Estimates, from a fitted model

For each compound: ML-estimated bulk modulus [GPa]; ML-estimated volume per atom [Å³ per atom]; ML-estimated melting point T_m [K]; ML-estimated highest Γ-point phonon frequency [THz]; ML-estimated polycrystalline Young's modulus [gigapascals]
Ti0.8407Cr0.112H0.0443O0.0018 113, 16.24, 1500, 15.0, 129
AlFeCu2 [Fm-3m] 130, 12.44, 1200, 9.08, 142
Ir<sub>0.4</sub>Rh<sub>0.6</sub> 302, 13.87, 2300, 6.79, 441
Sr<sub>2</sub>Sm 16.5, 47.7, 1000, 3.18, 19.2
CsTa(PO4)2 30.2, 16.32, 1500, 37.5, 64
GaNi<sub>2</sub>Ti<sub>4</sub> [Fd-3m] 150, 14.69, 1500, 10.3, 178
FeS<sub>0.8924</sub>Te<sub>0.0276</sub> 66, 15.67, 1400, 11.1, 90
Na10Dy3BrCl18 20.9, 25.6, 850, 8.24, 26.2